Machine-learning estimates, not calculations

θ-Al2O3 (C2/m), Fe_Al substitutional defect next to a single Sr atom replacing Al; ML-predicted HSE06; binding energy with pair and constituents neutral 0.69 eV
monoclinic HfO2, As on O's site next to interstitial Li; ML-predicted HSE06; energy lowering upon pairing, As_O(+1) + Li_i(+1) → As_O–Li_i(+2) 0.16 eV
4H-SiC, Na_C-Cu_i complex; estimated HSE06 (remark: shallow levels aren't counted); transition level for 0/-1 relative to the VBM 1.7 eV
monoclinic ZrO2, Ti atom at an interstitial site carrying total charge +1; ML-estimated r2SCAN; migration barrier 2.73 eV
β-Ga2O3 (C2/m), Sc at a site normally held by Ga with a single Mo atom replacing Ga as its nearest neighbour; estimated HSE06; pair binding energy (Mo_Ga(+1) + Sc_Ga(0) → Mo_Ga–Sc_Ga(+1)) 0.04 eV